Neural-network predictions for known or invented materials:

[ML-r2SCAN] (011)-oriented Sc2FeAgC surface in P2_1/c: E_vac − EF = 3.4 eV
[ML-r2SCAN] CoSiSb21C3 in P4/mmm (remark: without LO-TO splitting): maximum zone-center phonon frequency (no LO-TO splitting) = 601 cm-1
[an ML model of a dielectric-dependent hybrid with spin–orbit coupling] SrHfO3/Ba0.5Sr0.5TiO3 heterojunction, pseudomorphic on SrZr0.5Hf0.5O3(001) (remark: this method failed a lab check): hole barrier from SrHfO3 into Ba0.5Sr0.5TiO3 = -0.9 eV
[ML-r²SCAN+rVV10] Sb in R-3m, dilute limit of Fe doping: enthalpy of dissolution of the solute from its elemental form = 1.7 eV
[an ML model of a dielectric-dependent hybrid with spin–orbit coupling] PbZr0.25Ti0.75O3/SrHf0.25Sn0.75O3 heterojunction, pseudomorphic on SrZrO3(001) (remark: this method failed a lab check): hole barrier from PbZr0.25Ti0.75O3 into SrHf0.25Sn0.75O3 = 1.5 eV
[ML-HSE06] Ca3GaP3 in Cmce, O dopant on a P site (OP) (remark: further charges may be stable): donor level (+/0) above Ev = 1.3 eV
[ML-r2SCAN] Ra4AlGa3Ge4H4 in P3m1: static dielectric constant ε0 = 21
[ML-GW (G0W0 from r²SCAN)] Zn3Ga3N5 in Pc: predicted VBM–CBM gap = 2.0 eV
[ML-r²SCAN+rVV10] (10-1)-oriented Cs3AlAs2 surface in P2_1/c: E_surf = 0.2 J/m²
[ML-r2SCAN] Pb2Ti4S9F2 in P6_3/mmc: ε_inf = 11
[ML-r2SCAN] Sr2SiO3Cl2 in Pmmn: predicted VBM–CBM gap = 5.7 eV
[ML-r2SCAN] Mg5RhNd4 in P4/mmm (remark: 4f levels left out): predicted VBM–CBM gap = 0.0 eV
[ML-r2SCAN] Na10Si3Sn2S6O9 in Cmc21: bulk modulus = 44 GPa
[ML-r²SCAN+U] Li2Ni5MnO8 in Immm: electron effective mass = 1.7 m_0
[ML-RPBE] (010)-oriented Zr3Ni surface in Pnma: OH adsorption energy using the revised PBE functional of Hammer, Hansen and Nørskov = -2.3 eV
[ML-HSE06] SrPb2O2Te in P21/m: predicted VBM–CBM gap = 2.0 eV
[ML-r2SCAN] SrLa3ReMn5O18 in P1: ΔHf = -2.6 eV atom⁻¹
[ML-r²SCAN+rVV10] Cmcm ScSi(111) on R3c GdInO3(11-20) (remark: this method failed a lab check): work of separation (WoS) = 2.1 J/m²
[ML-r²SCAN+rVV10] a-In-W-O (cation ratio In:W = 69:31) (remark: a learned potential made the glass): dens. = 6.9 g/cm³
[ML-r²SCAN+rVV10] a-TiNbAlSrOx (Ti:Nb:Al:Sr = 34:28:22:16) (remark: a learned potential made the glass): dens. = 4.1 g/cm³
[ML-r2SCAN] Ti4TaSr4 in I4/m: shear modulus = 15 GPa
[an ML model of the study of adsorption in HSE06 (starting from r²SCAN's structures)] (20-1)-oriented Ba3Mg4In2 surface in C2/m: HSE06 ΔE_ads(F) = -2.7 eV
[ML-r2SCAN] CoRhSb in Cmcm, (041) surface: E_surf = 1.0 J/m²
[ML-r²SCAN+rVV10] a-Si-B-Y-O-N (cation ratio Si:B:Y = 55:28:17, N/(N+O) = 0.47) (remark: a learned potential made the glass): formation energy per atom = -2.1 eV atom⁻¹